Machine-learning estimates, not calculations

| Crystal | Method | Remark | Work of separation [J/m²] |
|---|---|---|---|
| TiC(100) on a CoGa(110) substrate | surrogate r2SCAN+rVV10 | - | 2.41 |
| interface between W(110) and ScPO<sub>4</sub>(100) | surrogate r2SCAN+rVV10 | this method failed a lab check: a work of adhesion's change between two substrates | 1.01 |
| NiMnSb(111) on a HfS<sub>2</sub>(0001) substrate | surrogate r2SCAN+rVV10 | this method failed a lab check: work of separation | 1.28 |
| P4/mmm TaRu(101) on P6/mmm LaGa2(10-12) | surrogate r2SCAN+rVV10 | - | 2.82 |
| YbHg(110) on a ScB<sub>12</sub>(110) substrate | surrogate r2SCAN+rVV10 | - | 2.88 |
| TaNi<sub>2</sub>(001) on an InAs(110) substrate | surrogate r2SCAN+rVV10 | this method failed a lab check: work of separation | 2.58 |
| BiGaO<sub>3</sub>(001) on an Y<sub>3</sub>TaO<sub>7</sub>(010) substrate | surrogate r2SCAN+rVV10 | - | 1.36 |
| P42/mnm MoO2(100) on C2/c Al2Ge2O7(11-1) | surrogate r2SCAN+rVV10 | this method failed a lab check: work of separation | 0.6 |
| NdHg(110) on a GeSb<sub>2</sub>Te<sub>4</sub>(0001) substrate | surrogate r2SCAN+rVV10 | this method failed a lab check: work of separation | 1.22 |
| RbGeI<sub>3</sub>(100) on a CaZrO<sub>3</sub>(010) substrate | surrogate r2SCAN+rVV10 | - | 0.65 |
| Pm-3m Cu3Au(100) on I4/mmm Ba4Sb2O(001) | surrogate r2SCAN+rVV10 | this method failed a lab check: work of separation | 1.31 |
| Si<sub>2</sub>N<sub>2</sub>O(110) on a LaCuOSe(101) substrate | surrogate r2SCAN+rVV10 | - | 1.34 |
| BaZnOS(010) on a SrN<sub>6</sub>(011) substrate | surrogate r2SCAN+rVV10 | - | 0.8 |
| MgTe<sub>2</sub>(110) on a CaIn<sub>2</sub>P<sub>2</sub>(0001) substrate | surrogate r2SCAN+rVV10 | - | 1.17 |
| NiSb<sub>2</sub>(010) on a CsO(011) substrate | surrogate r2SCAN+rVV10 | this method failed a lab check: work of separation | 0.44 |
| ScRh<sub>3</sub>(111) on a Pd<sub>2</sub>Si(11-21) substrate | surrogate r2SCAN+rVV10 | - | 3.97 |
| interface between CuZn(110) and SrMoO<sub>3</sub>(110) | surrogate r2SCAN+rVV10 | this method has passed no lab check, and failed one on pairs that react | 1.14 |
| HfB<sub>2</sub>(10-11) on a Ta<sub>2</sub>AlC(0001) substrate | surrogate r2SCAN+rVV10 | - | 4.82 |
| Bi(01-12) on a DyH<sub>2</sub>(110) substrate | surrogate r2SCAN+rVV10 | - | 1.04 |
| HoRh(110) on a Pd<sub>3</sub>Sn(110) substrate | surrogate r2SCAN+rVV10 | - | 3.31 |
| In(101) on ReO3(110) (rhenium trioxide structure) | surrogate r2SCAN+rVV10 | this method has passed no lab check, and failed one on pairs that react | 0.83 |
| interface between Ag(001) and PbWO<sub>4</sub>(101) | surrogate r2SCAN+rVV10 | this method failed a lab check: a work of adhesion's change between two substrates | 0.6 |
| Dy(0001) on a LuNiSb(110) substrate | surrogate r2SCAN+rVV10 | this method failed a lab check: work of separation | 2.32 |
| Cu(111) on a SnTe(100) substrate | surrogate r2SCAN+rVV10 | this method failed a lab check: work of separation | 1.58 |
| C2/c LaNbO4(010) on P63/mmc WS2(0001) | surrogate r2SCAN+rVV10 | - | 0.35 |
| NbPd<sub>3</sub>(112) on a Li<sub>2</sub>PdO<sub>2</sub>(011) substrate | surrogate r2SCAN+rVV10 | this method failed a lab check: work of separation | 1.77 |
| SrNb<sub>4</sub>O<sub>6</sub>(001) on a ZrCoBi(100) substrate | surrogate r2SCAN+rVV10 | this method failed a lab check: work of separation | 1.6 |
| LaB<sub>6</sub>(111) on a CuInSe<sub>2</sub>(103) substrate | surrogate r2SCAN+rVV10 | this method failed a lab check: work of separation | 0.98 |
| Pm-3m CsCl(100) on C2/c Ba2ZnO3(001) | surrogate r2SCAN+rVV10 | - | 0.56 |
| Li(110) on an Al<sub>5</sub>C<sub>3</sub>N(0001) substrate | surrogate r2SCAN+rVV10 | this method failed a lab check: work of separation | 0.94 |
| Mg(0001) on a K<sub>2</sub>PdCl<sub>4</sub>(100) substrate | surrogate r2SCAN+rVV10 | this method failed a lab check: work of separation | 0.46 |
| ThP(100) on a SrTiN<sub>2</sub>(001) substrate | surrogate r2SCAN+rVV10 | this method failed a lab check: work of separation | 0.67 |